Surrogate-model predictions for real and hypothetical materials (not simulated directly)

[ML-r²SCAN] Au2 Co3 Y1 (P4/mmm): degree of transport spin polarisation = 51 %
[ML-r²SCAN] Ba18 Ge21 Mo2 Ta8 (Pmmn): degree of transport spin polarisation = 0 %
[ML-r²SCAN] Mo2Zn4Ir2C (P4/mmm): degree of transport spin polarisation = 0 %
[ML-r²SCAN] V2RhSn (P21/m): degree of transport spin polarisation = 3 %
[ML-r²SCAN] ZnInV3S8 (R3m): degree of transport spin polarisation = 94 %
[ML-r²SCAN] B1 Cr3 Fe2 N2 Pt2 (P4/mmm): degree of transport spin polarisation = 2 %
[ML-r²SCAN] Cu2 Fe5 (C2/c): degree of transport spin polarisation = 80 %
[ML-r2SCAN+U] ZnCu3Mn3RuO12 (R-3): degree of transport spin polarisation = 99 %
[ML-r²SCAN] Co1 Zn4 (I4/m): degree of transport spin polarisation = 73 %
[ML-r²SCAN] Al1 As1 Co3 Fe9 Ni2 (I-4m2): degree of transport spin polarisation = 79 %
[ML-r²SCAN] Zr7Mn2Al10Mo7Pt7 (P-4m2): degree of transport spin polarisation = -3 %
[ML-r²SCAN] Co1 Hf1 Sb2 (P4/nmm): degree of transport spin polarisation = 16 %
[ML-r²SCAN] As2 Ce1 In1 O2 Zn2 (P4mm): degree of transport spin polarisation = 33 %
[ML-r²SCAN] Ce5V2S12 (C2/m): degree of transport spin polarisation = 96 %
[ML-r²SCAN] Mg1 Ru2 (P63/mmc): degree of transport spin polarisation = 2 %
[ML-r²SCAN] Cu2 In3 Mn2 (Pnma): degree of transport spin polarisation = 39 %
[ML-r²SCAN] As2 Co2 Ti1 (P21): degree of transport spin polarisation = 14 %
[ML-r²SCAN] NiAg13 (C2/m): degree of transport spin polarisation = 26 %
[ML-r²SCAN] Fe1 Ga7 Hf3 (Cmcm): degree of transport spin polarisation = 1 %
[ML-r²SCAN] Cr1 Pd3 (Pm-3m): degree of transport spin polarisation = -1 %
[ML-r²SCAN] YNi6Al (P4/mmm): degree of transport spin polarisation = 14 %
[ML-r²SCAN] Cu2 Mn6 Tl5 Zr9 (P63mc): degree of transport spin polarisation = 20 %
[ML-r²SCAN] Fe2 Ir3 Ni1 (Cmmm): degree of transport spin polarisation = 9 %
[ML-r²SCAN] Mn1 Pt4 Ti8 W4 Zn6 (P42/mnm): degree of transport spin polarisation = -3 %